antimony(0001)/yttrium orthoaluminate (100) (orthorhombic perovskite type) interface / ML-r2SCAN+rVV10 (remark: this method failed a lab check) / interface separation energy 0.43 J/m²
CuAu(101)/lead fluoride (111) (fluorite type) interface / ML-r2SCAN+rVV10 (remark: this method failed a lab check) / interface separation energy 0.62 J/m²
CuZn(110)/molybdenum mononitride (101̄0) (δ-MoN type) interface / ML-r2SCAN+rVV10 (remark: this method failed a lab check) / interface separation energy 1.94 J/m²
Fe(110) on VC(001) (rock salt structure) / ML-r2SCAN+rVV10 (remark: this method failed a lab check) / interface separation energy 3.55 J/m²
vanadium(110)/indium tantalate (010) (wolframite type) interface / ML-r2SCAN+rVV10 (remark: this method failed a lab check) / interface separation energy 3.12 J/m²
ruthenium(0001)/sodium tantalate (120) (orthorhombic perovskite type) interface / ML-r2SCAN+rVV10 (remark: this method failed a lab check) / interface separation energy 1.16 J/m²
palladium(001)/molybdenum diboride (101̄4) (rhombohedral molybdenum diboride type) interface / ML-r2SCAN+rVV10 (remark: this method failed a lab check) / interface separation energy 4.07 J/m²
Co(0001) on HfSi(111) (FeB structure) / ML-r2SCAN+rVV10 (remark: this method failed a lab check) / interface separation energy 3.73 J/m²
aluminum(001)/tantalum carbide (001) (rock salt type) interface / ML-r2SCAN+rVV10 (remark: this method failed a lab check) / interface separation energy 1.78 J/m²
molybdenum(110)/osmium diboride (210) (ruthenium diboride type) interface / ML-r2SCAN+rVV10 (remark: this method failed a lab check) / interface separation energy 4.52 J/m²
rhodium(001)/O-terminated PdCoO₂(0001) (delafossite type) interface / ML-r2SCAN+rVV10 (remark: this method failed a lab check) / interface separation energy 3.29 J/m²
cobalt aluminide (110)/zirconium nitride (110) (rock salt type) interface / ML-r2SCAN+rVV10 (remark: this method failed a lab check) / interface separation energy 3.16 J/m²
platinum(111)/Ta-terminated ditantalum nitride (101̄1) (ε-Fe2N type) interface / ML-r2SCAN+rVV10 (remark: this method failed a lab check) / interface separation energy 5.73 J/m²
tin(100)/tungsten trioxide (1̄01) (monoclinic tungsten trioxide type) interface / ML-r2SCAN+rVV10 (remark: this method failed a lab check) / interface separation energy 0.49 J/m²
scandium trialuminide (111)/strontium hafnate (001) (orthorhombic perovskite type) interface / ML-r2SCAN+rVV10 (remark: this method failed a lab check) / interface separation energy 1.37 J/m²
rhodium(001)/dimolybdenum carbide (111) (ζ-Fe2N type) interface / ML-r2SCAN+rVV10 (remark: this method failed a lab check) / interface separation energy 4.59 J/m²
bismuth(0001)/B-terminated titanium diboride (0001) (aluminium diboride type) interface / ML-r2SCAN+rVV10 (remark: this method failed a lab check) / interface separation energy 1.45 J/m²
aluminum(001)/rhenium trioxide (110) (rhenium trioxide type) interface / ML-r2SCAN+rVV10 (remark: this method failed a lab check) / interface separation energy 2.24 J/m²
Pt(001) on Cu2O(111) (cuprite structure) / ML-r2SCAN+rVV10 (remark: this method failed a lab check) / interface separation energy 2.36 J/m²
Pt₃Sn(111)/ruthenium dioxide (110) (rutile type) interface / ML-r2SCAN+rVV10 (remark: this method failed a lab check) / interface separation energy 1.67 J/m²
scandium trialuminide (111)/Zr-terminated strontium zirconate (101) (orthorhombic perovskite type) interface / ML-r2SCAN+rVV10 (remark: this method failed a lab check) / interface separation energy 1.31 J/m²
osmium(0001)/potassium tantalate (110) (cubic perovskite type) interface / ML-r2SCAN+rVV10 (remark: this method failed a lab check) / interface separation energy 1.17 J/m²
ruthenium(0001)/nickel disilicide (110) (fluorite type) interface / ML-r2SCAN+rVV10 (remark: this method failed a lab check) / interface separation energy 4.47 J/m²
molybdenum(110)/BaO-terminated barium titanate (001) (cubic perovskite type) interface / ML-r2SCAN+rVV10 (remark: this method failed a lab check) / interface separation energy 0.81 J/m²